Estimates, from a fitted model

ML-estimated refractive index:
NaSc0.98Fe0.02Ge2O6 1.8
TlLaSe2 2.8
Rb4CoI6 [P4nc] 1.8
Cu0.26Ba0.74ZrO3 2.1
Y2BaO4 2.0
NaCdBr3 1.8
Tl2ZnH12Se2O14 1.6
LiNaMoO4 1.7
MgSeO5H2 1.6
monoclinic Na2CaTi4Bi2O12F2 [P2_1/c] 2.2
orthorhombic KLaSi2O6 [P2_12_12_1] 1.7
Rb6PrSi3ClO10 1.6
SrMoO5H2 1.8
LiYbTe2 2.9
Cs5P3O10 1.6
NaFeCl3 1.7
LiZnF3 1.5
K9BiS6O24 1.6
Mg5As3ClO12 1.7
Tl3As0.6P0.4O4 2.1
BaCaTi4N4O4 2.6
Zn2Fe4SnO10 2.3
Mg0.6Ni0.4O 1.9
LiLa(HfN2)2 2.8